Estimated by a model fitted to DFT

monoclinic hafnium oxide [P2$_1$/c], Cu-Nb pair (Cu$_\text{i}$–Nb$_\text{Hf}$)
functional: ML-predicted HSE
pair binding energy for Nb$_\text{Hf}^{-}$ + Cu$_\text{i}^{-}$ → (Nb$_\text{Hf}$-Cu$_\text{i}$)$^{2-}$ (positive = bound): 0.2 eV

diamond cubic Si [Fd-3m], Ag on Si's site next to N on Si's site
functional: ML-HSE
pair binding energy for E$_F$ at the VBM (positive = bound): 1.44 eV

4H-silicon carbide [P6$_3$mc], Ti-Ga pair (Ti$_\text{C}$–Ga$_\text{Si}$)
functional: ML-estimated HSE
pair binding energy for E$_F$ at midgap (positive = bound): 0.3 eV